FrCsCl<sub>2</sub>O<sub>8</sub> (space group R-3m) by ML-r2SCAN => predicted band gap 6.58 eV
amorphous Si<sub>0.38</sub>Sc<sub>0.28</sub>Al<sub>0.26</sub>Ti<sub>0.08</sub>O<sub>1.73</sub> by ML-HSE06 (remark: a learned potential made the glass) => predicted gap with tail states 4.80 eV